Surrogate-model predictions for real and hypothetical materials:

ML-DFT (r2SCAN) run on Y2ScAu6 (C2/m) finished: cohesive energy of the solid = 4.45 eV atom⁻¹